Estimated by a model fitted to DFT

Task: estimate the estimated r²SCAN+rVV10 result for P63/mmc Ta3AlC2(0001) on Pm-3m TiIr3(111).
Answer: W$_{sep}$ 5.92 J/m^2

Q: What does estimated r²SCAN+rVV10 give for InP (100) on LiF (100)?
A: The W$_{sep}$ is 0.36 J/m^2.

Task: estimate the estimated r²SCAN+rVV10 result for F-43m CdS(111)A on P63/mmc InSe(0001).
Answer: W$_{sep}$ 0.34 J/m^2

Task: estimate the estimated r²SCAN+rVV10 result for Hf$_{3}$Al$_{3}$C$_{5}$ (0001) on In (110).
Answer: W$_{sep}$ 1.94 J/m^2

Task: estimate the estimated r²SCAN+rVV10 result for Na$_{2}$PtO$_{2}$ (011) on Ag$_{4}$SiO$_{4}$ (110).
Answer: W$_{sep}$ 1.45 J/m^2

Task: estimate the estimated r²SCAN+rVV10 result for Pm-3n Nb3Ge(110) on P3121 GeO2(10-11) (remark: this method failed a lab check: work of separation).
Answer: W$_{sep}$ 3.23 J/m^2

Q: What does estimated r²SCAN+rVV10 give for CoSi (110) on TiS$_{3}$ (001) (remark: this method failed a lab check: work of separation)?
A: The W$_{sep}$ is 1.02 J/m^2.

Task: estimate the estimated r²SCAN+rVV10 result for LuIr$_{2}$ (111) on Nb$_{6}$C$_{5}$ (11$\bar{1}$).
Answer: W$_{sep}$ 4.03 J/m^2

Task: estimate the estimated r²SCAN+rVV10 result for W$_{2}$C (010) on NiS (02$\bar{2}$1).
Answer: W$_{sep}$ 3.35 J/m^2

Task: estimate the estimated r²SCAN+rVV10 result for Rh$_{2}$S$_{3}$ (100) on ZnSe$_{2}$ (100).
Answer: W$_{sep}$ 1.07 J/m^2

Q: What does estimated r²SCAN+rVV10 give for Li$_{3}$As (0001) on BaTi$_{2}$O$_{5}$ (001)?
A: The W$_{sep}$ is 0.77 J/m^2.

Task: estimate the estimated r²SCAN+rVV10 result for TiAl (101) in contact with Ti-terminated Ti$_{2}$SC (0001) (211 MAX type) (remark: this method has passed no lab check, and failed one on pairs that react).
Answer: W$_{sep}$ 3.9 J/m^2

Task: estimate the estimated r²SCAN+rVV10 result for TaO$_{2}$ (101) on trigonal Si$_{3}$N$_{4}$ (10$\bar{1}$0) (remark: this method failed a lab check: work of separation).
Answer: W$_{sep}$ 2.07 J/m^2

Q: What does estimated r²SCAN+rVV10 give for ScPt (111) on Ag$_{2}$BaSnS$_{4}$ (010) (remark: this method failed a lab check: work of separation)?
A: The W$_{sep}$ is 1.74 J/m^2.

Task: estimate the estimated r²SCAN+rVV10 result for TiRe (111) on AlB$_{2}$ (10$\bar{1}$1).
Answer: W$_{sep}$ 4.39 J/m^2

Task: estimate the estimated r²SCAN+rVV10 result for CoSn$_{2}$ (110) on tetragonal YSi$_{2}$ (103).
Answer: W$_{sep}$ 1.75 J/m^2

Task: estimate the estimated r²SCAN+rVV10 result for Rh$_{2}$P (110) on AlGaAs$_{2}$ (112) [zincblende (110)] (remark: this method failed a lab check: work of separation).
Answer: W$_{sep}$ 2.16 J/m^2

Q: What does estimated r²SCAN+rVV10 give for Sc(0001) on WSi2(101) (molybdenum disilicide structure) (remark: this method has passed no lab check, and failed one on pairs that react)?
A: The W$_{sep}$ is 3.93 J/m^2.

Task: estimate the estimated r²SCAN+rVV10 result for NbAu$_{2}$ (10$\bar{1}$0) on LaRh$_{2}$ (100).
Answer: W$_{sep}$ 4.13 J/m^2

Q: What does estimated r²SCAN+rVV10 give for LiPb (10$\bar{1}$1) on rhombohedral Al$_{2}$O$_{3}$ (01$\bar{1}$2) (remark: this method failed a lab check: work of separation)?
A: The W$_{sep}$ is 1.59 J/m^2.

Task: estimate the estimated r²SCAN+rVV10 result for BaAg$_{5}$ (0001) on Ni$_{3}$Sn$_{4}$ (100).
Answer: W$_{sep}$ 2 J/m^2

Task: estimate the estimated r²SCAN+rVV10 result for Ir (001) in contact with B-terminated TaB$_{2}$ (0001) (aluminium diboride type) (remark: this method has passed no lab check, and failed one on pairs that react).
Answer: W$_{sep}$ 4.86 J/m^2

Task: estimate the estimated r²SCAN+rVV10 result for V (100) on Nb$_{3}$B$_{4}$ (001).
Answer: W$_{sep}$ 4.51 J/m^2

Task: estimate the estimated r²SCAN+rVV10 result for TiN (100) on CoSn (20$\bar{2}$1).
Answer: W$_{sep}$ 1.5 J/m^2

Q: What does estimated r²SCAN+rVV10 give for AlB2-type YSi$_{2}$ (11$\bar{2}$0) on Sc$_{5}$Ge$_{3}$ (0001)?
A: The W$_{sep}$ is 2.33 J/m^2.

Task: estimate the estimated r²SCAN+rVV10 result for Ag (100) on Sr$_{2}$NBr (0001) (remark: this method failed a lab check: work of separation).
Answer: W$_{sep}$ 0.43 J/m^2

Task: estimate the estimated r²SCAN+rVV10 result for HfRu (110) on Pd$_{3}$Te$_{2}$ (021).
Answer: W$_{sep}$ 3.23 J/m^2

Q: What does estimated r²SCAN+rVV10 give for Au (111) in contact with Zr-terminated CaZrO$_{3}$ (010) (orthorhombic perovskite type) (remark: this method failed a lab check: a work of adhesion's change between two substrates)?
A: The W$_{sep}$ is 1 J/m^2.

Q: What does estimated r²SCAN+rVV10 give for CsAgO (101) on Ta$_{3}$N$_{5}$ (001)?
A: The W$_{sep}$ is 1.39 J/m^2.

Task: estimate the estimated r²SCAN+rVV10 result for NiGe (001) on TbMg (110).
Answer: W$_{sep}$ 2.51 J/m^2

Task: estimate the estimated r²SCAN+rVV10 result for P63/mcm Zr5Si3(10-10) on Fm-3m Ir2P(110).
Answer: W$_{sep}$ 4.55 J/m^2

Q: What does estimated r²SCAN+rVV10 give for PaAs (100) on Ru$_{5}$Si$_{3}$ (010)?
A: The W$_{sep}$ is 3.43 J/m^2.